# Machine-learning estimates (not first-principles results)

Within an ML model of a dielectric-dependent hybrid + SOC, a PbTiO3/BaxSr1−xTiO3 (x = 0.5) heterostructure, strained to KTa0.25Nb0.75O3 (001) (remark: this method failed a lab check) is found to have a hole barrier from PbTiO3 into Ba0.5Sr0.5TiO3 of 0.8 eV.
Within ML-r²SCAN, amorphous Si10Se76As14 (remark: a learned potential made the glass) is found to have a dielectric constant κ (static) of 8.